Machine-learning estimates, not calculations

Task: estimate the ML-estimated r²SCAN+rVV10 result for Pm-3m SrMg(111) on P63/mmc Co(10-10).
Answer: work of separation 2.66 J/m²

Q: What does ML-estimated r²SCAN+rVV10 give for a Sr(111) coating on HfO2(111) (baddeleyite structure) (remark: this method failed a lab check: a work of adhesion's change between two substrates)?
A: The work of separation is 0.98 J/m².

Q: What does ML-estimated r²SCAN+rVV10 give for the I4/mcm Ta2Ni(101)/P-6m2 WC(11-20) interface?
A: The work of separation is 5.3 J/m².

Task: estimate the ML-estimated r²SCAN+rVV10 result for R-3m Ti8C5(01-15) on P63/mmc Mg(10-10).
Answer: work of separation 2.49 J/m²